Crystal; Space group; Theory; Predicted VBM–CBM gap [eV]
Cr2B9P13; P21/c, no. 14; ML-HSE06; 0.39
CaHfS3; Pnma; ML-HSE06; 2.26